Properties predicted by machine learning (not calculations)

an ML model of the study of adsorption in HSE06+D4 (starting from r2SCAN's structures) run on NaSn2In3 [Cc], (010) surface finished: ΔE_ads of H (HSE06-D4) = 0.00 eV
ML-r2SCAN on a learned potential's paths run on Ca6Nb7V2Sn3O21 [P-4m2], interstitial oxygen (O_i) diffusion, path: the easiest finished: diffusion barrier = 0.86 eV
ML-r2SCAN+rVV10 with HSE06 band edges run on YNi2(110)/ferroelectric orthorhombic ZrO2(100), fit 4 (remark: this method failed a lab check) finished: electron Schottky barrier = 1.09 eV
ML-r2SCAN meta-GGA run on amorphous SiO2–HfO2 dielectric stack incorporating a layer of La–Lu–O with cation fractions of 75% La and 25% Lu (remark: a learned potential made the glass; this method failed a lab check; the HfO2 is largely crystalline) finished: threshold voltage shift = -0.544 V
ML-r2SCAN meta-GGA run on MgFe4As2 [Pnnm], (010) surface finished: work function = 3.56 eV
ML-r2SCAN+rVV10 with HSE06 band edges run on GaS monolayer in contact with V(110) (remark: this method failed a lab check) finished: electron Schottky barrier = 1.46 eV
ML-r2SCAN meta-GGA run on KMn4As3 [Cmc21] finished: r2SCAN high-frequency relative permittivity = 9.4
ML-r2SCAN meta-GGA run on Hf2TcGa [P4/mmm] finished: formation energy from the elements = -0.57 eV/atom
ML-HSE06 hybrid DFT run on AgBiOTe [P4/nmm] finished: predicted electronic band gap = 0.67 eV
ML-r2SCAN meta-GGA run on Zn6Ga12Ca [R-3m] finished: predicted electronic band gap = 0.00 eV
ML-r2SCAN+rVV10 run on Si0.89Al0.11O1.162N0.522 glass (remark: a learned potential made the glass) finished: E-modulus = 125 GPa
ML-r2SCAN meta-GGA run on SrSc3Pd4 [R-3m] finished: formation energy from the elements = -0.79 eV/atom
ML-r2SCAN with hybrid band edges run on amorphous Sr0.6Be0.4O/InAs gate stack (remark: a learned potential made the glass; this method failed a lab check) finished: conduction band offset (Sr0.6Be0.4O1 relative to InAs) = 3.07 eV
ML-r2SCAN+rVV10 run on 35.2Y2O3-35.2BaO-23.9SiO2-5.6Ta2O5 glass (mol%) (remark: a learned potential made the glass) finished: E-modulus = 76 GPa
ML-r2SCAN+rVV10 run on Ti50H31N9Fe10 glass (2.322 g/cm3) (remark: a learned potential made the glass) finished: energy of formation from the elements = -0.42 eV/atom
ML-r2SCAN meta-GGA run on CaHf(PO4)2(131) surface [C2/m], from the bulk band edges finished: ionization energy = 8.01 eV
an ML model of a dielectric-dependent hybrid + SOC run on β-Al0.5Ga1.5O3/β-Al0.75In0.5Ga0.75O3 heterojunction, pseudomorphic on β-Al0.5Ga1.5O3(001) (remark: this method failed a lab check) finished: conduction band discontinuity ΔEc (positive if higher in β-Al0.75In0.5Ga0.75O3) = -0.39 eV
ML-r2SCAN meta-GGA run on VCoSn3Rh7 [Pnma], pair of Rh_Sn and Sn_Rh antisite defects, charge: 0 finished: defect formation energy E_form of a closely spaced antisite pair = 1.70 eV
ML-r2SCAN+rVV10 with HSE06 band edges run on YScO3(100)/AlN(11-20) stack finished: valence band discontinuity ΔEv (positive if higher in YScO3) = -1.09 eV
ML-r2SCAN meta-GGA run on Na5SiO3N [P21/m] finished: hole effective mass = 11.7 m_0
ML-r2SCAN meta-GGA run on FrZnAgAu2F12 [P21/c] finished: hole effective mass = 9.7 m_0
ML-r2SCAN with HSE06 band edges run on Pt7Cu contact to AlGaN2(000-1) (remark: this method failed a lab check) finished: electron Schottky barrier = 2.16 eV
ML-r2SCAN meta-GGA run on 67SiO2-33TeO2 glass (mol%) (remark: a learned potential made the glass) finished: static dielectric constant = 7.30
ML-RPBE run on HfN3Pt [P3m1], (0001) surface finished: O adsorption energy (RPBE) = 1.23 eV
ML-DFT (PBEsol) run on CaY2Hf2MgTi2N7(10-11) surface [P3m1] finished: work function = 2.81 eV
ML-r2SCAN+rVV10 run on CaWO4(001) on top of Ag2SiO3(001) (remark: this method failed a lab check) finished: work of separation = 1.01 J/m²
ML-r2SCAN+rVV10 run on monolayer SnO on Co(0001) finished: unrelaxed work of adhesion = 1.58 J/m²
ML-r2SCAN+rVV10 run on NaN3(01-12) on top of Ge(100) (remark: this method failed a lab check) finished: work of separation = 0.37 J/m²
ML-r2SCAN meta-GGA run on Ba3NiNb2O9 [P-3m1], (01-12) surface finished: surface energy σ = 0.97 J/m²
ML-r2SCAN with HSE06 band edges run on ZnGa4As4S [R3m], W_As (remark: further charges may be stable) finished: ε(0/−) − Ev = 0.73 eV
ML-r2SCAN meta-GGA run on Ti2GeH(001) surface [P2/m] finished: work function = 4.26 eV
ML-r2SCAN+rVV10 with HSE06 band edges run on HfB12(111)/TiNiSn(110), fit 2 (remark: this method failed a lab check) finished: electron Schottky barrier = 0.08 eV